These calculated values have been blurred a little, so none is exact.

Approximate HSE06 | the (Hᵢ–Cl_{C}) defect complex in 4H-SiC | pairing energy (neutral pair from neutral constituents, energy cost of separating the pair) | about 2.7 eV
The pairing energy (neutral pair from neutral constituents, energy cost of separating the pair) obtained with approximate HSE06 for interstitial vanadium adjacent to a substitutional gold atom in diamond cubic Si is 1.93 eV.
The pairing energy (neutral pair from neutral constituents, energy cost of separating the pair) for Cl on O's site next to N on O's site in Cu2O (Pn-3m) (remark: Cl_O–N_O can rearrange into a lower defect), according to approximate HSE06, is about 1.2 eV.
Going by approximate HSE06, the pairing energy (neutral pair from neutral constituents, energy cost of separating the pair) for Sn on In's site next to a vacancy of In in InGaZnO4 (P2/m, an ordered alloy) (remark: the host may rearrange around v_In(0)) should be 1.88 eV.
The approximate HSE06 number for the pairing energy (neutral pair from neutral constituents, energy cost of separating the pair) of the (Hᵢ–N_{Ge}) defect complex in diamond-cubic Ge (Fd3̄m) is 2.57 eV.
The value we adopt for the approximate HSE06 pairing energy (neutral pair from neutral constituents, energy cost of separating the pair) of the (Sn_{Si}–P_{Si}) defect complex in alpha-quartz SiO₂ is 2.18 eV.
Note on the (N_{O}–Cl_{O}) defect complex in alpha-Al₂O₃ (R3̄c): pairing energy (neutral pair from neutral constituents, energy cost of separating the pair) with approximate HSE06 is about 5.6 eV.
